Machine-learning estimates, not calculations

Crystal & Theory & Remark & Work of separation [J/m²] \\
\hline
barium(110)/Ti-terminated Ti$_{2}$AlN(0001) stack & ML-estimated r2SCAN+rVV10 & this method has passed no lab check, and failed one on pairs that react & 2.02 \\
Ta$_{2}$GaC(0001)/Ir$_{3}$Si(101) interface & ML-estimated r2SCAN+rVV10 & - & 6.46 \\
P-3m1 Mg3Sb2(10-11) on R-3m RbLaS2(10-14) & ML-estimated r2SCAN+rVV10 & - & 0.69 \\
P63/mmc Ti(0001) on Pm-3m CsPbF3(100) & ML-estimated r2SCAN+rVV10 & this method failed a lab check: work of separation & 1.93 \\
BaAg$_{5}$(0001)/CaSnF$_{6}$(11$\bar{2}$0) interface & ML-estimated r2SCAN+rVV10 & this method failed a lab check: work of separation & 0.83 \\
P-6m2 LiPd(10-10) on Fm-3m Pt(100) & ML-estimated r2SCAN+rVV10 & - & 3.89 \\
P6/mmm NdGa2(0001) on P42/nmc ZrO2(001) & ML-estimated r2SCAN+rVV10 & this method failed a lab check: work of separation & 1.8 \\
platinum manganese (101)/MgO$_{2}$H$_{2}$(0001) interface & ML-estimated r2SCAN+rVV10 & this method failed a lab check: work of separation & 0.48 \\